Machine-learning estimates, not calculations

Crystal; Functional; Remark; Interface separation energy [J/m^2]
RbDyO₂(101̄4) covered by Zr₂Si(101); ML-estimated r2SCAN+rVV10; this method failed a lab check: work of separation; 1.4
ScPO₄(110) covered by Ti₃Al(101̄0); ML-estimated r2SCAN+rVV10; this method failed a lab check: work of separation; 1.6
NiTe₂(0001) covered by body-centered cubic W(111); ML-estimated r2SCAN+rVV10; -; 2.5
Rh₂S₃(100) covered by Ag(111); ML-estimated r2SCAN+rVV10; this method failed a lab check: work of separation; 1.5
Fm-3m NiSi2(111) on Pm-3m YB6(111); ML-estimated r2SCAN+rVV10; -; 1.7
NiTe₂(0001) covered by LiPd(101̄0); ML-estimated r2SCAN+rVV10; -; 1.8
orthorhombic SrZrO₃(010) covered by LaOF(100); ML-estimated r2SCAN+rVV10; -; 1.4
Nb₃B₂(110) covered by TiSb₂(101); ML-estimated r2SCAN+rVV10; -; 3.4